A fitted model's guesses for materials that may not exist (not calculations)

strontium titanate/K0.5Na0.5SbO3 interface, strained to PrScO3 (001) by an ML model of a dielectric-dependent hybrid + SOC (remark: this method failed a lab check) => hole barrier from the first layer into the second 0.71 eV
bismuth indate/La0.5Bi0.5ScO3 interface, strained to CaZr0.75Hf0.25O3 (001) by an ML model of a dielectric-dependent hybrid + SOC (remark: this method failed a lab check) => hole barrier from the first layer into the second 0.06 eV
Sr0.5Pb0.5Hf0.25Ge0.75O3/YAl0.75In0.25O3 on Sr0.5Pb0.5Hf0.25Ge0.75O3(001) by an ML model of a dielectric-dependent hybrid + SOC (remark: this method failed a lab check) => hole barrier from the first layer into the second 0.91 eV
Ba0.5Sr0.5TiO3/YLuO3 interface, strained to SrTiO3 (001) by an ML model of a dielectric-dependent hybrid + SOC (remark: this method failed a lab check) => hole barrier from the first layer into the second -0.13 eV
CaZr0.75Ti0.25O3/LaInO3 on LaInO3(001) by an ML model of a dielectric-dependent hybrid + SOC (remark: this method failed a lab check) => hole barrier from the first layer into the second -0.35 eV
β-Al1.25In0.25Ga0.5O3/β-Al0.5In0.25Ga1.25O3 interface, strained to β-Al0.25In0.25Ga1.5O3 (001) by an ML model of a dielectric-dependent hybrid + SOC (remark: this method failed a lab check) => hole barrier from the first layer into the second -0.27 eV
Y0.5Bi0.5GaO3/lanthanum scandate interface, strained to SrTiO3 (001) by an ML model of a dielectric-dependent hybrid + SOC (remark: this method failed a lab check) => hole barrier from the first layer into the second 0.88 eV
Na0.5Ag0.5NbO3/NaTa0.5Sb0.5O3 on KTaO3(001) by an ML model of a dielectric-dependent hybrid + SOC (remark: this method failed a lab check) => hole barrier from the first layer into the second 1.06 eV
LaAl0.25Sc0.75O3/barium stannate interface, strained to Ba0.5Pb0.5SnO3 (001) by an ML model of a dielectric-dependent hybrid + SOC (remark: this method failed a lab check) => hole barrier from the first layer into the second 0.53 eV
La0.5Bi0.5Al0.5Sc0.5O3/PbTiO3 on Ba0.5Pb0.5SnO3(001) by an ML model of a dielectric-dependent hybrid + SOC (remark: this method failed a lab check) => hole barrier from the first layer into the second -0.54 eV
β-Al0.75In0.25GaO3/β-(Al0.625Ga0.375)2O3 interface, strained to β-Al0.25Ga1.75O3 (010) by an ML model of a dielectric-dependent hybrid + SOC (remark: this method failed a lab check) => hole barrier from the first layer into the second 0.09 eV
β-(Al0.125Ga0.875)2O3/β-Ga2O3 interface, strained to β-Al1.5In0.5O3 (−201) by an ML model of a dielectric-dependent hybrid + SOC (remark: this method failed a lab check) => hole barrier from the first layer into the second -0.02 eV
potassium tantalate/LaSc0.75Fe0.25O3 interface, strained to PbHf0.75Ti0.25O3 (001) by an ML model of a dielectric-dependent hybrid + SOC (remark: this method failed a lab check) => hole barrier from the first layer into the second -0.05 eV
LaInO3/SrHf0.25Ti0.75O3 on LaScO3(001) by an ML model of a dielectric-dependent hybrid + SOC (remark: this method failed a lab check) => hole barrier from the first layer into the second 0.02 eV
YScO3/Sr0.5Pb0.5SnO3 on PbHfO3(001) by an ML model of a dielectric-dependent hybrid + SOC (remark: this method failed a lab check) => hole barrier from the first layer into the second -0.30 eV
AgTa0.25Nb0.75O3/Ba0.5Sr0.5TiO3 interface, strained to PbZr0.25Ti0.75O3 (001) by an ML model of a dielectric-dependent hybrid + SOC (remark: this method failed a lab check) => hole barrier from the first layer into the second 0.40 eV
calcium hafnate/Ba0.5Sr0.5Zr0.25Ti0.75O3 interface, strained to CaZrO3 (001) by an ML model of a dielectric-dependent hybrid + SOC (remark: this method failed a lab check) => hole barrier from the first layer into the second -0.54 eV
NaSbO3/Ba0.5Sr0.5TiO3 on SrZr0.25Sn0.75O3(001) by an ML model of a dielectric-dependent hybrid + SOC (remark: this method failed a lab check) => hole barrier from the first layer into the second -0.80 eV
PbHf0.25Ti0.75O3/lead metastannate interface, strained to Ba0.5Sr0.5TiO3 (001) by an ML model of a dielectric-dependent hybrid + SOC (remark: this method failed a lab check) => hole barrier from the first layer into the second 0.49 eV
Ca0.5Pb0.5HfO3/K0.5Na0.5TaO3 on NaNbO3(001) by an ML model of a dielectric-dependent hybrid + SOC (remark: this method failed a lab check) => hole barrier from the first layer into the second 1.38 eV
β-Al0.25In0.25Ga1.5O3/β-(Al0.75Ga0.25)2O3 interface, strained to β-Al0.5In0.5GaO3 (001) by an ML model of a dielectric-dependent hybrid + SOC (remark: this method failed a lab check) => hole barrier from the first layer into the second 0.28 eV
β-(Al0.75Ga0.25)2O3/β-(Al0.75In0.25)2O3 interface, strained to β-Al0.25Ga1.75O3 (010) by an ML model of a dielectric-dependent hybrid + SOC (remark: this method failed a lab check) => hole barrier from the first layer into the second 0.11 eV
β-(Al0.75Ga0.25)2O3/β-Al1.25In0.5Ga0.25O3 interface, strained to β-AlGaO3 (−201) by an ML model of a dielectric-dependent hybrid + SOC (remark: this method failed a lab check) => hole barrier from the first layer into the second -0.59 eV
β-Al0.5In0.25Ga1.25O3/β-Al1.5In0.25Ga0.25O3 on β-In0.25Ga1.75O3(010) by an ML model of a dielectric-dependent hybrid + SOC (remark: this method failed a lab check) => hole barrier from the first layer into the second 0.29 eV
YLuO3/calcium zirconate interface, strained to BaSn0.5Ge0.5O3 (001) by an ML model of a dielectric-dependent hybrid + SOC (remark: this method failed a lab check) => hole barrier from the first layer into the second 0.92 eV
β-AlIn0.25Ga0.75O3/β-Al1.25In0.25Ga0.5O3 on β-AlIn0.5Ga0.5O3(010) by an ML model of a dielectric-dependent hybrid + SOC (remark: this method failed a lab check) => hole barrier from the first layer into the second 0.07 eV
LaScO3/Ba0.5Sr0.5TiO3 on BiAl0.75Lu0.25O3(001) by an ML model of a dielectric-dependent hybrid + SOC (remark: this method failed a lab check) => hole barrier from the first layer into the second -0.10 eV
Ba0.5Pb0.5Hf0.5Ti0.5O3/BaHf0.75Ti0.25O3 interface, strained to SrTiO3 (001) by an ML model of a dielectric-dependent hybrid + SOC (remark: this method failed a lab check) => hole barrier from the first layer into the second 0.97 eV
BiAl0.75Sc0.25O3/silver antimonate interface, strained to CaZr0.5Ge0.5O3 (001) by an ML model of a dielectric-dependent hybrid + SOC (remark: this method failed a lab check) => hole barrier from the first layer into the second 0.10 eV
LaAl0.75In0.25O3/SrZrO3 on KNbO3(001) by an ML model of a dielectric-dependent hybrid + SOC (remark: this method failed a lab check) => hole barrier from the first layer into the second 0.47 eV
Ca0.5Pb0.5SnO3/NaNb0.75Sb0.25O3 interface, strained to BaHf0.5Sn0.5O3 (001) by an ML model of a dielectric-dependent hybrid + SOC (remark: this method failed a lab check) => hole barrier from the first layer into the second 0.46 eV
LaAl0.25Y0.75O3/lead hafnate interface, strained to BaTiO3 (001) by an ML model of a dielectric-dependent hybrid + SOC (remark: this method failed a lab check) => hole barrier from the first layer into the second -0.67 eV